Approximate values from a learned model for real and hypothetical materials

Ca6CoMo2N5 (P1) by ML-r2SCAN => mean linear thermal expansion at 300 K 10.0 ppm/K
monoclinic rhodium gold antimonide RhAu3Sb2(20-3) (P2/m) by ML-r2SCAN+rVV10 => surface energy 0.92 J/m2